Estimates for ideal, clean interfaces

## NbB(111)/ZnF2(110)
ML-predicted r²SCAN+rVV10 results
remark: this method failed a lab check: work of separation
work of interfacial separation: 1.71 J m-2